{"compound": "KSb2Se4 (01-1)", "space_group": "No. 2", "method": "ML-r²SCAN", "E_vac − E_VBM [eV]": 4.54}